Estimates, from a fitted model

# ML-estimated bulk modulus [gigapascals]; ML-estimated volume per atom [Å^3]; ML-estimated Debye temperature Θ_D [K]
FeSb [P213]: 90 17.3 320
V2TeO6: 77 12.1 400
LiCeEuH2S2: 51 17.5 320
La3As5O12: 64 15.5 320
KNaTeH6O5.3S0.7 [P31c, no. 159]: 22.6 12.2 290
Ca0.3Ba0.7: 10.9 57 130
Fe23Si6: 164 11.4 470
Cr1.854As0.206Se3: 60 20 270
Rb3Na6Pr3Tl2O10: 51 18.1 280
CaFe2N2: 108 12.2 420
KO4F: 15.0 15.5 230
Pd2W3O: 291 13.9 320
Fe0.99Mn0.01O2Li2: 87 9.4 550
YSi12Ru4: 174 14.6 570
InCoS3: 58 19.2 280
Sm2Si3O3P4: 75 17.5 390
ordered Al0.2Ga0.8: 62 18.7 280
Al8Au5: 117 17.5 290
Be3Na2: 31.1 17.3 470
SrH4MoO6: 37.7 11.6 330
HfN0.79O0.21: 258 11.6 380
Cr0.8Sn0.2Te1.6: 40.1 26 190
Mg3CrH3O6: 113 8.4 710
CsGa2Se2: 21.5 31 160